Rough figures, taken from calculations and perturbed at random.

We consider the (N(O)–W(Hf)) defect complex in Hf1 O4 Zr1 (Pc, compositionally ordered alloy) (remark: a level of N_O–W_Hf may be missing), for which the approximate HSE06 (+1/+3) CTL above the VBM is about 1.15 eV.
Property: ΔΦBn; system: S_Ge at the a-Ti0.50(Si,Ge)0.50/Si0.5Ge0.5 contact (plane 4, site 5, 1 Ge + 3 Si neighbours, wide sample 3); approximate r2SCAN (Ansatz, unrelaxed) value: -0.57 eV.
The approximate HSE06 data give the metastable (+2/+3) CTL below the CBM for the (C(N)–Hf(Al)) defect complex in Al1 N1 as about 5.15 eV.
The approximate r²SCAN result for the minimum computed energy of the pair at 4.54 Å relative to the pair at its shortest separation (total charge 0) of the (C(N)–Si(Ga)) defect complex in Ga1 N1 is 0.4 eV.
What does approximate HSE06 give for the segregation energy from bulk Si0.75Ge0.25 of a substitutional Mg impurity (Ge or Si site) at the Si0.75Ge0.25-on-Si(110) interface (1.19 x 10^14 cm^-2) (remark: another sort of site lies lower; the alloy is an ordered stand-in)? 0.05 eV.
If approximate HSE06 is used for the (B(Mg)–Ti(Mg)) defect complex in Mg1 O1 (remark: B_Mg–Ti_Mg(-2) has rearranged away from the named sites; the host may rearrange around B_Mg–Ti_Mg(-2); some electrons of B_Mg–Ti_Mg(-2) may be the host's own; B_Mg–Ti_Mg(-3) can rearrange into a lower defect; B_Mg–Ti_Mg(-3) has rearranged away from the named sites; the host may rearrange around B_Mg–Ti_Mg(-3); some electrons of B_Mg–Ti_Mg(-3) may be the host's own; B_Mg–Ti_Mg can rearrange into a lower defect), the resulting (−3/−2) CTL above the VBM is about 6.3 eV.
The migration energy (Em) for three-dimensional transport that approximate r²SCAN assigns to diffusion of the In(W)-V(W) complex in W is about 2.39 eV.
